Estimated by a model fitted to DFT

α-quartz SiO2, Cd on Si's site next to P on Si's site; ML-HSE06 (remark: shallow levels aren't counted); +1/0 thermodynamic level below the CBM: 6.9 eV
InGaZnO4 (space group P2/m), nearest-neighbour pair of interstitial N and a single Si atom replacing Zn, an ordered alloy; surrogate HSE06 (remark: shallow levels aren't counted); +3/+2 transition level relative to the CBM (downward): 2.2 eV